Within ML-r²SCAN, amorphous Te72Al15Si13 oxide (remark: a learned potential made the glass) is found to have a static k value of 15.
Within ML-r²SCAN, Hf–Ta–Ge–O glass (20.9 at.% Hf, 7.4 at.% Ta, 3.9 at.% Ge and 67.9 at.% O) (remark: a learned potential made the glass) is found to have a static k value of 17.
GeAsTeS glass (atomic ratio Ge:As:Te:S = 26:16:20:38) was studied in ML-r²SCAN (remark: a learned potential made the glass), where its static k value equals 12.
Within ML-r²SCAN, Ge–Ta–Al–O glass (24.9 at.% Ge, 4.6 at.% Ta, 3.6 at.% Al and 66.8 at.% O) (remark: a learned potential made the glass) is found to have a static k value of 7.2.
Si–Ca–La–O glass (24.1 at.% Si, 9.6 at.% Ca, 3.3 at.% La and 62.9 at.% O) was studied in ML-r²SCAN (remark: a learned potential made the glass), where its static k value equals 8.
amorphous Zn67Mo26Ga7 oxide was studied in ML-r²SCAN (remark: a learned potential made the glass), where its static k value equals 14.
YSeS glass (atomic ratio Y:Se:S = 7:81:12) was studied in ML-r²SCAN (remark: a learned potential made the glass), where its static k value equals 9.
B–Al–O–N glass (26.5 at.% B, 16.2 at.% Al, 43.5 at.% O and 13.7 at.% N) was studied in ML-r²SCAN (remark: a learned potential made the glass), where its static k value equals 5.9.
In–Si–O glass (22.6 at.% In, 14.5 at.% Si and 62.9 at.% O) was studied in ML-r²SCAN (remark: a learned potential made the glass), where its static k value equals 11.
Within ML-r²SCAN, Si–B–W–Y–O glass (21.3 at.% Si, 4 at.% B, 4 at.% W, 4 at.% Y and 66.7 at.% O) (remark: a learned potential made the glass) is found to have a static k value of 5.6.
Within ML-r²SCAN, CNO glass (atomic ratio C:N:O = 27:68:5, density 2.331 g/cm³) (remark: a learned potential made the glass) is found to have a static k value of 7.0.
Ca–Hf–O glass (23 at.% Ca, 18 at.% Hf and 59 at.% O) was studied in ML-r²SCAN (remark: a learned potential made the glass), where its static k value equals 15.